Rough figures, taken from calculations and perturbed at random.

Checked the approximate r2SCAN+rVV10 unrelaxed work of separation W_sep for the IrTe2/single-layer SnO contact and got 0.59 J m⁻².
[approximate r2SCAN] The segregation energy from bulk Ge for the Ge/Si(001) heterojunction with O incorporated interstitially at the interface (incorporated dose: 0.84x10^14 at/cm2) (remark: a nearly equal site gives another shift) is -1.67 eV.
Property: E(+2/+1) - E_VBM; system: a nitrogen–aluminum divacancy (V_N–V_Al) in wurtzite aluminum nitride (P63mc); approximate HSE06 value: 0.6 eV.
With the approximate r2SCAN functional, the minimum computed energy of the pair at 4.24 Å relative to the pair at its shortest separation (total charge -2) for the N-K pair (N_O–K_Sn) in α-stannous oxide (P4/nmm) works out to about -0.83 eV.
For N on O's site next to W on In's site in InGaZnO4 (P2/m, an ordered alloy) (remark: N_O–W_In(+7) has rearranged away from the named sites; N_O–W_In(+7) may not be converged), the approximate HSE06 metastable E_CBM - E(+7/+6) is 2.50 eV.
